Machine-learning estimates, not calculations

ML-predicted r²SCAN+rVV10 predicts that fluorite-structured NiSi2(110) covered by TiAl(101) (remark: this method has passed no lab check, and failed one on pairs that react) has an interfacial cleavage energy of 3.1 J m-2. ML-predicted r²SCAN+rVV10 predicts that Pnma SrHfO3(001) on F-43m VFeSb(110) has a work of separation (WoS) of 2.19 J m-2. ML-predicted r²SCAN+rVV10 gives Pt2Si(101) [I4/mmm]/ScGe(001) [Cmcm] a work of separation (WoS) of 2.66 J m-2. ML-predicted r²SCAN+rVV10 gives P4/mmm MnAl(201) on P-3m1 CaI2(0001) (remark: this method failed a lab check: work of separation) a work of separation (WoS) of 0.32 J m-2. ML-predicted r²SCAN+rVV10 gives I4/mcm V5Si3(110) on Fm-3m Ni(111) a work of separation (WoS) of 4.67 J m-2. ML-predicted r²SCAN+rVV10 predicts that Mo2GaC(0001) [P63/mmc]/RuO2(101) [P42/mnm] has a work of separation (WoS) of 4.48 J m-2. ML-predicted r²SCAN+rVV10 gives TiNb3O6(10-11) [R-3]/ErAuSn(110) [F-43m] a work of separation (WoS) of 1.66 J m-2. ML-predicted r²SCAN+rVV10 gives Ca4As2O(001) [I4/mmm]/Li2AgSb(100) [F-43m] a work of separation (WoS) of 1.27 J m-2. ML-predicted r²SCAN+rVV10 gives YPt3(100) [Pm-3m]/AgScSe2(0001) [P-3m1] (remark: this method failed a lab check: work of separation) a work of separation (WoS) of 1.59 J m-2. ML-predicted r²SCAN+rVV10 predicts that P-62m Pd2Si(11-21) on F-43m GaSb(110) (remark: this method failed a lab check: work of separation) has a work of separation (WoS) of 1.32 J m-2. ML-predicted r²SCAN+rVV10 gives R-3m PdCoO2(0001) on P42/m La2Pd2O5(110) (remark: this method failed a lab check: work of separation) a work of separation (WoS) of 2.2 J m-2. ML-predicted r²SCAN+rVV10 gives Pt2Si(100) [I4/mmm]/PrPt2(100) [Fd-3m] a work of separation (WoS) of 3.14 J m-2.